Estimated by a model fitted to DFT

hexagonal boron nitride, ruthenium interstitial migration, net charge 0 / ML-estimated HSE06 / migration barrier: 0.36 eV
alpha-alumina, complex of interstitial oxygen and a copper interstitial defect / surrogate HSE06 (remark: shallow levels aren't counted) / (3+/2+) CTL above the VBM: 0.79 eV